# Surrogate-model predictions for possibly hypothetical materials (not calculations)

ML-r²SCAN+rVV10 run on I-42m Ag2BaGeS4(110) on R-3m RbPrSe2(10-14), fit 2 (remark: this method failed a lab check) finished: work of separation = 0.60 J m-2
ML-r²SCAN+rVV10 run on Ti₅Te₄(110) (I4/m)/Ga₂O₃(0001) (R3̄c) (remark: this method failed a lab check) finished: work of separation = 1.04 J m-2